Rough figures, taken from calculations and perturbed at random

At the approximate HSE06 level, the complex formed by a N atom occupying an O lattice site and a Ga atom occupying an Al lattice site in α-aluminum oxide shows an E_bind (neutral pair from neutral constituents, positive means attraction) of -0.04 eV. At the approximate HSE06 level, the complex formed by substitutional Pt and substitutional N in silicon (remark: N_Si–Pt_Si(-1) has rearranged away from the named sites) shows an E_bind (Fermi level in the middle of the gap, positive means attraction) of 1.75 eV. According to approximate HSE06, the complex formed by a P vacancy and a N atom occupying a P lattice site in indium phosphide has an E_bind (N_P (q = 0) + V_P (q = +3) → (N_P–V_P) (q = +3), positive means attraction) of 0.16 eV. According to approximate HSE06, the complex formed by a F atom occupying a C lattice site and a C-on-Si antisite defect in 4H-silicon carbide has an E_bind (C_Si (q = 0) + F_C (q = -1) → (C_Si–F_C) (q = -1), positive means attraction) of 2.93 eV.